Formula; Method; Remark; Result
amorphous La51Al43Si6 oxide; ML-hybrid DFT (HSE06); a learned potential made the glass; estimated band gap including tail states 5.19 eV
non-crystalline germanium-silicon-sulfur (21 at.% Ge, 5 at.% Si and 74 at.% S); ML-hybrid DFT (HSE06); a learned potential made the glass; estimated band gap (tail states excluded) 3.22 eV
non-crystalline silicon-selenium-sulfur (39 at.% Si, 51 at.% Se and 10 at.% S); ML-hybrid DFT (HSE06); a learned potential made the glass; estimated band gap (tail states excluded) 2.86 eV
non-crystalline Sc32.4Si8.6O45.4N13.6; ML-DFT (r2SCAN); a learned potential made the glass; estimated band gap including tail states 3.14 eV
amorphous Ge53Ta47 oxynitride with 29% N; ML-DFT (r2SCAN); a learned potential made the glass; estimated band gap including tail states 2.61 eV
non-crystalline Mg-Si-Ti-O (cation ratio Mg:Si:Ti = 52:45:3); ML-hybrid DFT (HSE06); a learned potential made the glass; estimated band gap including tail states 4.98 eV
non-crystalline palladium-selenium-sulfur (20 at.% Pd, 61 at.% Se and 19 at.% S); ML-r2SCAN+D3; a learned potential made the glass; estimated band gap (tail states excluded) 1.53 eV
non-crystalline silicon-tellurium-selenium (17 at.% Si, 74 at.% Te and 9 at.% Se); ML-hybrid DFT (HSE06); a learned potential made the glass; estimated band gap (tail states excluded) 1.49 eV
non-crystalline gallium-arsenic-tellurium (15 at.% Ga, 12 at.% As and 73 at.% Te); ML-hybrid DFT (HSE06); a learned potential made the glass; estimated band gap (tail states excluded) 1.27 eV
non-crystalline germanium-tellurium-selenium (35 at.% Ge, 27 at.% Te and 38 at.% Se); ML-hybrid DFT (HSE06); a learned potential made the glass; estimated band gap (tail states excluded) 1.62 eV
non-crystalline germanium-antimony-sulfur (20 at.% Ge, 25 at.% Sb and 55 at.% S); ML-hybrid DFT (HSE06); a learned potential made the glass; estimated band gap (tail states excluded) 2.21 eV
amorphous As41Ge18Se16S25; ML-r2SCAN+D3; a learned potential made the glass; estimated band gap (tail states excluded) 1.60 eV
amorphous Si76Sr16Ta8 oxide; ML-hybrid DFT (HSE06); a learned potential made the glass; estimated band gap including tail states 5.28 eV
non-crystalline germanium-antimony-tellurium (5 at.% Ge, 5 at.% Sb and 90 at.% Te); ML-r2SCAN+D3; a learned potential made the glass; estimated band gap (tail states excluded) 0.85 eV
non-crystalline Si-Sc-Al-Ti-O (cation ratio Si:Sc:Al:Ti = 52:23:19:6); ML-hybrid DFT (HSE06); a learned potential made the glass; estimated band gap including tail states 4.93 eV
non-crystalline Si-Y-La-O (cation ratio Si:Y:La = 59:35:6); ML-DFT (r2SCAN); a learned potential made the glass; estimated band gap including tail states 4.62 eV